1T-TaSe2/gallium(II) sulfide monolayer / ML-r²SCAN+rVV10 with HSE06 band edges (remark: this method failed a lab check) / electron injection barrier: 1.41 eV
platinum(100)/bismuth oxyiodide monolayer / ML-r²SCAN+rVV10 with HSE06 band edges (remark: this method failed a lab check) / electron injection barrier: -0.25 eV